Calculated results with some random noise added

approximate HSE06 predicts that He in interstitial configuration in charge state 0 in AlAs (space group F-43m) (zinc-blende) has a diffusion barrier (in all three dimensions) of 0.7 eV. approximate r2SCAN predicts that S(i) in the +2 charge state in GeO2 (space group P3121) (α-quartz) has a kinetic barrier to long-range diffusion (in all three dimensions) of 1.47 eV.